Machine-learning estimates, not calculations

{"compound": "m-HfO2", "system": "W–Te complex (W_Hf–Te_O)", "method": "ML-predicted HSE", "remark": "shallow levels aren't counted", "(8+/6+) charge transition level above the VBM [eV]": 0.58}
{"compound": "monoclinic Ga2O3", "system": "Co–vacancy complex (Co_i–V_O)", "method": "estimated HSE", "association energy (EF at the CBM, positive = bound) [eV]": 0.36}